Crystal; Space group; System; Functional; Remark; Result
C6H12N2O7Te; P-1; -; ML-r²SCAN+rVV10; -; hole mass 6 m_e
La2PbO2S3; Pnma; -; ML-r2SCAN meta-GGA; without LO-TO splitting; top optical phonon 485 cm-1
PdNi4AgAu6; Pmmm; -; ML-r2SCAN meta-GGA; -; shear modulus 41 GPa
Ba4Ca14La9Be6Ga3; P321; -; ML-r2SCAN meta-GGA; -; bulk modulus 22 GPa
ditungsten carbide (010)/Cu3Sn (100) interface; -; -; ML-r²SCAN+rVV10; this method failed a lab check; work of separation 3.5 J/m²
YLuO3/YLu0.5Sc0.5O3 heterostructure, (001) orientation, at the in-plane lattice constant of YLuO3; -; -; an ML model of a dielectric-dependent hybrid+SOC; this method failed a lab check; electron barrier from the first layer into the second 0.1 eV
Ta6O3C4; Pmma; -; ML-r2SCAN meta-GGA; -; energy of formation -1.3 eV/atom
K2SiSe3; C2/m; -; ML-r²SCAN+rVV10; -; mean electron mass 0.9 m_e
Zn3Fe; I4/mmm; -; ML-r2SCAN meta-GGA; -; plasma frequency 4.9 eV
Ti5SN4; Immm; -; ML-r2SCAN meta-GGA; -; phonon-limited resistivity at 300 K 38 μΩ cm
Rh4Ga2Ge5(11-20) surface; R-3m; -; ML-r2SCAN meta-GGA; -; adsorption energy of F by r2SCAN -0.8 eV
LaFe2Al2; I4/mmm; -; ML-DFT (PBEsol); -; phonon-limited resistivity at 300 K 68 μΩ cm
Y7Zr8NbN16; P-1; -; ML-r2SCAN meta-GGA; -; energy of formation -1.9 eV/atom
iridium (111)–yttrium orthoaluminate (100) interface; -; -; ML-r²SCAN+rVV10 with HSE06 band edges; -; electron barrier 3.8 eV
amorphous Sn0.66Zn0.26W0.08Ox; -; -; ML-r2SCAN meta-GGA; a learned potential made the glass; static dielectric constant 15
GaP (gallium monophosphide); F-43m; nitrogen substitutional on phosphorus; an ML model of the study of a defect (r²SCAN, against HSE06's band edges); further charges may be stable; defect's formation energy in mid-gap, under the growth that favours it 1.5 eV